Estimates, from a fitted model

compound | ML-estimated fundamental band gap [electron volts]
Sr2VClO4: 3.8
OMn0.08Ru0.92: 0.35
magnesium bismuth iodide (Mg4Bi2I3): 1.3
Cm PbSb0.5Ta1.5V2O11: 2.2
Cu0.97Mn0.03CSPBr0.04: 2.4
dysprosium boride (DyB66): 0.9
CuK2SO5: 2.7
Rb3Ba2DyTe6: 1.8
rubidium yttrium cadmium sulfide (RbYCdS3): 3.2
cesium phosphide (CsP): 1.3
ZnSn0.9Ge0.1S3: 2.4
Al2Ba0.3S6SiSr0.7: 4.0
thallium lithium ruthenium oxide (Tl3LiRu2O6): 1.0
P21/c PSeCl: 2.6
lithium chromium selenide (LiCrSe2) (P-3m1): 1.0
Tb0.2Pr0.8H3: 2.2
Rb0.7Cs1.3KBiCl6: 3.4
BaAg2Sn0.98Si0.02S4: 1.8
P-1 ReSO: 1.2
copper lithium tin oxide (Cu1.8Li0.2SnO3) (Cc): 1.7
CaTe0.2S0.8: 4.0
P0.98Bi0.02: 0.46
FeBi(GeO3)3: 2.7
ytterbium bismuth selenide (YbBiSe3): 0.54
Sn0.58In0.42Bi2Te4: 0.25
iron gallium bromide (Fe0.9Ga0.1Br2): 3.6
ZrV0.95P0.05O4: 2.1
Li9As3Pt2O16: 2.9
AgCd2AlTe4: 1.6
Li8Al2Te3W3Se22: 1.4
copper zinc indium sulfide (Cu3Zn2In3S8) (F-43m): 1.8
CsPbI2.57Cl0.43: 1.9